# Learned estimates of DFT results for materials that may not exist (not simulated directly)

| Formula | Symmetry | System | Theory | Result |
|---|---|---|---|---|
| Cd$_{3}$TeSe$_{2}$ | Cmc2$_{1}$ | carriers: holes | ML-HSE06 with spin-orbit coupling where it matters, averaged at 300 K, over all directions | average hole effective mass (HSE06) 0.76 m0 |
| LiMgPa$_{2}$Br$_{8}$Cl$_{4}$ | Cc | - | ML-r2SCAN+rVV10 | hole effective mass m$_{p}$* 48 m0 |
| C$_{5}$H$_{6}$N$_{4}$O | P2$_{1}$ | - | ML-r2SCAN+rVV10 | hole effective mass m$_{p}$* 6.9 m0 |
| As2S3 | P21/c | - | ML-r2SCAN+U | hole effective mass m$_{p}$* 1.34 m0 |
| LuSbO$_{4}$ | C2/c | - | an ML model of a calculation of effective masses (r2SCAN on HSE06's structure, without spin-orbit coupling) | mean hole effective mass m$_{h}$* 3.6 m0 |
| AgBi$_{3}$O$_{2}$(PO$_{4}$)$_{2}$ | P$\bar{3}$m1 | - | ML-DFT-r2SCAN | hole effective mass m$_{p}$* 5.0 m0 |
| Ca$_{8}$Be$_{3}$HgP$_{5}$F$_{7}$ | P4/n | - | ML-r2SCAN+rVV10 | hole effective mass m$_{p}$* 0.57 m0 |
| MgBe$_{3}$B$_{8}$H$_{24}$ | C2/m | - | ML-r2SCAN+rVV10 | hole effective mass m$_{p}$* 3.3 m0 |
| C$_{12}$H$_{12}$Br$_{4}$CuN$_{2}$ | P$\bar{1}$ | - | ML-r2SCAN+rVV10 | hole effective mass m$_{p}$* 11.4 m0 |
| Cs3WF7 | P4/mbm | - | ML-r2SCAN+U+rVV10 | hole effective mass m$_{p}$* 21.8 m0 |
| Cu$_{2}$ZnO$_{4}$ | I4$_{1}$/a | - | ML-DFT-r2SCAN | hole effective mass m$_{p}$* 4.1 m0 |
| C$_{9}$H$_{22}$ClNO$_{6}$ | P$\bar{1}$ | - | ML-DFT-r2SCAN | hole effective mass m$_{p}$* 19.5 m0 |
| CsErSiS$_{4}$ | P2$_{1}$2$_{1}$2$_{1}$ | - | ML-r2SCAN+rVV10 | hole effective mass m$_{p}$* 1.99 m0 |
| LiBe$_{2}$AlTe$_{4}$ | I$\bar{4}$2m | - | ML-DFT-r2SCAN | hole effective mass m$_{p}$* 0.55 m0 |
| ordered LiZn$_{0.5}$Cd$_{0.5}$In$_{2}$Br$_{5}$ | I4/mmm | - | ML-r2SCAN+rVV10 | hole effective mass m$_{p}$* 1.03 m0 |
| LiTlY$_{2}$S$_{4}$ | P$\bar{4}$3m | - | ML-DFT-r2SCAN | hole effective mass m$_{p}$* 0.58 m0 |